ML-HSE06+D3 predicts that Bi₂STe₂ (C2/m, No. 12) has an ε∞ of 17.
ML-HSE gives CrInO₆Y₂ (Pnma, No. 62) an ε∞ of 4.3.